Estimated by a model fitted to DFT

Task: estimate the surrogate HSE06 result for the nearest-neighbour configuration of Hf at an interstitial site and one La atom in place of a host Hf atom in polar orthorhombic HfO2.
Answer: binding energy (positive if they attract) (La_Hf(-1) + Hf_i(+1) → La_Hf–Hf_i(0)) 0.63 eV

Task: estimate the ML-HSE06 result for the Si_C-Sn_C pair in C (Fd-3m).
Answer: reaction energy gain for Si_C(0) + Sn_C(0) + 2 h⁺ → Si_C–Sn_C(+2) -1.79 eV

Task: estimate the surrogate HSE06 result for a H_i interstitial beside Ta at a Ga site in α-GaN.
Answer: binding energy (positive if they attract) (between neutral defects) 1.93 eV

Q: What does ML-predicted HSE06 give for the nearest-neighbour configuration of a single Pd atom replacing Si and the Al-on-Si substitution in silicon?
A: The complex binding energy, Al_Si(-1) + Pd_Si(+2) → Al_Si–Pd_Si(+1) is 1.25 eV.

Q: What does surrogate HSE06 give for a nearest-neighbor pair of an Al_i interstitial and Hf in place of one Al atom in wurtzite AlN (P63mc) (remark: shallow levels aren't counted)?
A: The energy of the +3/+2 transition above the valence band top is 2.78 eV.

Q: What does ML-predicted HSE06 give for Zr on In's site next to interstitial Cr in bixbyite In2O3?
A: The association energy for Zr_In(+1) + Cr_i(+2) → Zr_In–Cr_i(+3) is -0.68 eV.

Q: What does ML-predicted HSE06 give for Ge at a site normally held by Si directly beside substitutional Nb on the Si site in β-Si3N4 (remark: shallow levels aren't counted)?
A: The +1/0 level, VBM-referenced is 3.13 eV.

Task: estimate the ML-HSE06 result for an As_O substitution next to substitutional In on the Zr sublattice in HfZrO4 (Pc) (an ordered alloy).
Answer: binding energy, neutral complex from neutral partners 2.48 eV

Q: What does ML-estimated r2SCAN give for interstitial Ta atoms, q = +1 in zinc-blende GaAs?
A: The migration enthalpy is 1.59 eV.

Task: estimate the ML-predicted HSE06 result for the complex formed by a magnesium atom occupying a zirconium lattice site and an interstitial vanadium atom in monoclinic zirconia (P21/c).
Answer: E_bind ((Mg_Zr–vanadium_i) (q = +3) from Mg_Zr (q = 0) + vanadium_i (q = +3), energy cost of separating the pair) 0.9 eV

Q: What does ML-r2SCAN give for migration of interstitial manganese in GeO2 (P3121) (α-quartz, charge +3)?
A: The migration barrier is 0.41 eV.

Q: What does surrogate HSE06 give for the Ni interstitial as a nearest neighbour of the Sc-on-Si substitution in 4H-SiC (remark: shallow levels aren't counted)?
A: The E(+1/0) − E_VBM is 0.69 eV.

Q: What does surrogate HSE06 give for Hf on La's site next to interstitial Co in A-type La2O3?
A: The binding energy with the Fermi level at mid-gap is 0.32 eV.

Task: estimate the surrogate HSE06 result for Te on O's site next to a vacancy of O in sapphire (Al2O3).
Answer: fixed-charge binding energy for Te_O(0) + v_O(-2) → Te_O–v_O(-2) 1.9 eV

Q: What does ML-predicted HSE06 give for Ni at a Si site next to a Ti atom occupying a Hf site in zircon-type HfSiO4 (remark: shallow levels aren't counted)?
A: The energy of the -3/-4 transition above the valence band top is 6.95 eV.

Q: What does ML-estimated HSE06 give for a complex of a Cd atom occupying a Sn site and Zr substituting for Sn in alpha-SnO (remark: shallow levels aren't counted)?
A: The transition level for 0/-2 relative to the VBM is 0.45 eV.

Q: What does ML-predicted HSE06 give for a complex of the K-on-Si substitution and substitutional S on the N site at nearest-neighbour separation in sinoite (Si2N2O) (remark: shallow levels aren't counted)?
A: The location of ε(0/-1) above the valence band edge is 2.38 eV.

Task: estimate the ML-estimated HSE06 result for Cd on Si's site next to Sn on Ge's site in SiGe, ordered as zinc blende (the real alloy is random).
Answer: binding energy of the pair in charge state 0 0.18 eV

Q: What does ML-predicted r2SCAN give for Cu interstitial, q = +3 in rutile TiO2?
A: The long-range migration barrier is 0.52 eV.

Task: estimate the ML-HSE06 result for Bi on Ge's site next to Mg on Ge's site in diamond-cubic Ge (Fd-3m).
Answer: binding energy (positive if they attract) (between neutral defects) 1.57 eV

Task: estimate the ML-HSE06 result for Fe occupying one Ga site in the first coordination shell of Fe at an interstitial site in β-Ga2O3.
Answer: binding energy for Fe_Ga(0) + Fe_i(+2) → Fe_Ga–Fe_i(+2) 0.14 eV

Q: What does ML-predicted HSE06 give for interstitial Cl next to interstitial Na in zincite (ZnO)?
A: The binding energy with pair and constituents neutral is -0.25 eV.

Q: What does ML-HSE06 give for carbon in place of one selenium atom next to gallium in place of one tungsten atom in 2H-WSe2 (P63/mmc)?
A: The fixed-charge binding energy (q = -1) is 0.27 eV.

Task: estimate the ML-estimated HSE06 result for Y on the Mo sublattice and a single W atom replacing Mo on neighbouring sites in 2H-MoS2 (P63/mmc) (remark: shallow levels aren't counted).
Answer: ε(-1/-2) above the valence band maximum 0.66 eV

Task: estimate the estimated HSE06 result for Sn on Zr's site next to interstitial Ni in zircon, ZrSiO4.
Answer: binding energy (positive if they attract) (Sn_Zr(0) + Ni_i(+2) → Sn_Zr–Ni_i(+2)) 0.23 eV

Q: What does surrogate HSE06 give for a nearest-neighbor pair of interstitial oxygen and a Na_i interstitial in α-quartz SiO2?
A: The binding energy of the -1 complex is 2.9 eV.

Task: estimate the surrogate r2SCAN result for As(i) in charge state +3 in CaF2 (Fm-3m) (fluorite-type).
Answer: activation energy for migration 1.83 eV

Task: estimate the estimated HSE06 result for C on the O site next to Hf in place of one Sn atom in rutile SnO2.
Answer: Fermi-level-dependent binding energy at mid-gap 0.25 eV

Q: What does ML-estimated HSE06 give for an interstitial La atom paired with a single O vacancy at nearest-neighbour distance in rhombohedral LaAlO3?
A: The binding energy for E_F pinned at the conduction band's bottom is 1.2 eV.

Q: What does surrogate HSE06 give for interstitial Li as a nearest neighbour of the C-on-P substitution in zinc-blende InP (F-43m)?
A: The binding energy for C_P(-1) + Li_i(+1) → C_P–Li_i(0) is 0.41 eV.

Q: What does ML-predicted HSE06 give for iron on the yttrium site paired with substitutional germanium on the yttrium sublattice in C-type Y2O3?
A: The binding energy for E_F pinned at mid-gap is 0.35 eV.

Q: What does ML-predicted r2SCAN give for the Ta_B–V_B complex in charge state +1 in BAs (zinc-blende)?
A: The rate-limiting migration barrier is 3.8 eV.